A fitted model's guesses for known or invented materials (not first-principles results)

* As23Ge17Se37Si16Te7 glass: ML-r2SCAN+D3 (remark: a learned potential made the glass) formation energy -0.1 eV/atom
* As51Ga32S17 glass: ML-r2SCAN+D3 (remark: a learned potential made the glass) formation energy -0.4 eV/atom
* As12Sb6Se10Te72 glass: ML-r2SCAN+D3 (remark: a learned potential made the glass) formation energy 0.1 eV/atom
* amorphous Ge28Ga5Si3Te42Se22: ML-r2SCAN+D3 (remark: a learned potential made the glass) formation energy -0.1 eV/atom
* Ge39Se50Si11 glass: ML-r2SCAN+D3 (remark: a learned potential made the glass) formation energy -0.2 eV/atom
* S4Sb18Te78 glass: ML-r2SCAN+D3 (remark: a learned potential made the glass) formation energy 0.0 eV/atom
* Si0.73Al0.19Sc0.08OxNy glass (N/(N+O) = 0.2): ML-r2SCAN (remark: a learned potential made the glass) formation energy -2.6 eV/atom
* Ga25S20Se55 glass: ML-r2SCAN+D3 (remark: a learned potential made the glass) formation energy -0.3 eV/atom
* Si0.8Al0.18Sr0.02O1.89 glass: ML-r2SCAN (remark: a learned potential made the glass) formation energy -2.9 eV/atom
* Ge36S13Se39Si12 glass: ML-r2SCAN+D3 (remark: a learned potential made the glass) formation energy -0.2 eV/atom
* Si0.46Y0.45La0.09OxNy glass (N/(N+O) = 0.35): ML-r2SCAN (remark: a learned potential made the glass) formation energy -2.7 eV/atom
* As13Si27Te60 glass: ML-r2SCAN+D3 (remark: a learned potential made the glass) formation energy 0.0 eV/atom
* amorphous La82Si16Ta2 oxide: ML-r2SCAN (remark: a learned potential made the glass) formation energy -3.5 eV/atom
* amorphous As53Y26Al21 oxynitride with 23% N: ML-r2SCAN (remark: a learned potential made the glass) formation energy -2.3 eV/atom
* As20Sb6Se65Te9 glass: ML-r2SCAN+D3 (remark: a learned potential made the glass) formation energy 0.0 eV/atom
* Si0.58Sc0.35La0.07OxNy glass (N/(N+O) = 0.23): ML-r2SCAN (remark: a learned potential made the glass) formation energy -2.8 eV/atom